Surrogate-model predictions

Compound & Method & Remark & Work of separation [J m-2] \\
\hline
Pmmn Cu3Sn(100) on R-3 MgPdF6(01-12) & ML-r2SCAN+rVV10 & this method failed a lab check: work of separation & 2.1 \\
cubic GaP(110) on monoclinic GdTaO$_{4}$(001) & ML-r2SCAN+rVV10 & - & 0.7 \\
tetragonal Mo$_{2}$N(001) on rhombohedral CuFeO$_{2}$(01-12) & ML-r2SCAN+rVV10 & this method failed a lab check: work of separation & 2.4 \\
cubic Bi$_{4}$Si$_{3}$O$_{12}$(110) on trigonal BaMg$_{2}$P$_{2}$(10-11) & ML-r2SCAN+rVV10 & - & 0.9 \\
Cr(110) on C(001) (diamond structure) & ML-r2SCAN+rVV10 & this method failed its lab check & 3.9 \\
Pbcn AlTaO4(010) on Fm-3m KCl(110) & ML-r2SCAN+rVV10 & - & 0.5 \\
cubic YbIn(100) on cubic Ni$_{3}$Si(100) & ML-r2SCAN+rVV10 & - & 3.3 \\
hexagonal MnBi(10-10) on cubic Co(100) & ML-r2SCAN+rVV10 & - & 2.6 \\
tetragonal Nb$_{3}$Si$_{2}$(100) on rhombohedral Ba$_{3}$As$_{2}$O$_{8}$(0001) & ML-r2SCAN+rVV10 & this method failed a lab check: work of separation & 1 \\
orthorhombic Ga(111) on cubic Ag(100) & ML-r2SCAN+rVV10 & - & 1.9 \\
CoAl(110) on TaC(001) & ML-r2SCAN+rVV10 & this method has passed no lab check, and failed one on pairs that react & 2.8 \\
tetragonal Y$_{2}$BiO$_{2}$(101) on rhombohedral InSe(0001) & ML-r2SCAN+rVV10 & this method failed a lab check: work of separation & 0.6 \\